- Tb2LaNi2 (P4/mbm), (201) surface: ML-RPBE O adsorption energy (RPBE) -2.64 eV
- monolayer ZrSe2 on TiS2: ML-r2SCAN+rVV10 unrelaxed W_sep 0.24 J m⁻²